Estimated by a model fitted to DFT

We ran ML-estimated HSE06 on interstitial C next to interstitial Co in diamond cubic Si [Fd-3m] and found that its pairing energy for n-type limit, E_F = E_c (energy cost of separating the pair) is 1.7 eV.
We ran surrogate HSE06 on Nb on Ga's site next to Nb on Ga's site in zinc-blende GaAs [F-43m] and found that its pairing energy for Nb_Ga (q = 0) + Nb_Ga (q = +1) -> (Nb_Ga-Nb_Ga) (q = +1) (energy cost of separating the pair) is 0.34 eV.